Machine-learning estimates, not calculations

P63/mmc Zr(10-11) on Fm-3m Rh2P(111) by ML-predicted r²SCAN+rVV10 -> work of separation 3.91 J/m²
film of Y(0001) on Ti2N(110) (anti-rutile type) by ML-predicted r²SCAN+rVV10 (remark: this method has passed no lab check, and failed one on pairs that react) -> work of separation 2.59 J/m²
V3S(100) with an AuSn(10-11) overlayer by ML-predicted r²SCAN+rVV10 -> work of separation 2.47 J/m²
film of Al(001) on CaCO3(10−14) (calcite type) by ML-predicted r²SCAN+rVV10 (remark: this method failed a lab check: a work of adhesion's change between two substrates) -> work of separation 0.53 J/m²
TiGe2(010) with a TiRe(111) overlayer by ML-predicted r²SCAN+rVV10 -> work of separation 4.59 J/m²
CaWO4(101) with an Y4C5(010) overlayer by ML-predicted r²SCAN+rVV10 (remark: this method failed a lab check: work of separation) -> work of separation 1.11 J/m²
cubic C(111) with a Cu2SnTe3(101) overlayer by ML-predicted r²SCAN+rVV10 (remark: this method failed a lab check: work of separation) -> work of separation 2.31 J/m²
CaNb2O4(010) with an Al6Ge5(10-11) overlayer by ML-predicted r²SCAN+rVV10 -> work of separation 1.23 J/m²
CaI2(0001) with a Ru(0001) overlayer by ML-predicted r²SCAN+rVV10 (remark: this method failed a lab check: work of separation) -> work of separation 0.35 J/m²
ZnO(10-10) with a Hf3Ge2(111) overlayer by ML-predicted r²SCAN+rVV10 (remark: this method failed a lab check: work of separation) -> work of separation 2.83 J/m²
NiAl(110) with a Re(10-10) overlayer by ML-predicted r²SCAN+rVV10 -> work of separation 3.97 J/m²
BaAl2Te4(100) with an Y3Ge5(010) overlayer by ML-predicted r²SCAN+rVV10 (remark: this method failed a lab check: work of separation) -> work of separation 0.52 J/m²
InP(111)A with a Tc(0001) overlayer by ML-predicted r²SCAN+rVV10 (remark: this method failed a lab check: work of separation) -> work of separation 3.25 J/m²
I-42m Cu2CdGeSe4(001) on R-3c Al2O3(0001) by ML-predicted r²SCAN+rVV10 -> work of separation 0.7 J/m²
MgBr2(0001) with a Cu2GeSe3(010) overlayer by ML-predicted r²SCAN+rVV10 -> work of separation 0.16 J/m²
CsBr(100) with a TaN(10-10) (P-6m2) overlayer by ML-predicted r²SCAN+rVV10 (remark: this method failed a lab check: work of separation) -> work of separation 0.25 J/m²
BaF2(110) with a La2Hf2O7(110) overlayer by ML-predicted r²SCAN+rVV10 -> work of separation 0.67 J/m²
Hf(0001) with a TiAl3(112) overlayer by ML-predicted r²SCAN+rVV10 -> work of separation 3.66 J/m²
K3Sb(0001) with a Fe(110) overlayer by ML-predicted r²SCAN+rVV10 (remark: this method failed a lab check: work of separation) -> work of separation 0.63 J/m²
Mg(0001) with a HfSi2(010) overlayer by ML-predicted r²SCAN+rVV10 -> work of separation 1.98 J/m²
I4/m Nb5Se4(100) on P6/mmm YB2(10-11) by ML-predicted r²SCAN+rVV10 -> work of separation 1.3 J/m²
RbLaO2(0001) with a PtIn2(111) overlayer by ML-predicted r²SCAN+rVV10 (remark: this method failed a lab check: work of separation) -> work of separation 0.32 J/m²
InSb(111)A with a Na2Se(111) overlayer by ML-predicted r²SCAN+rVV10 -> work of separation 0.66 J/m²
P63/mmc Os(0001) on P6/mmm TaB2(10-11) by ML-predicted r²SCAN+rVV10 -> work of separation 4.25 J/m²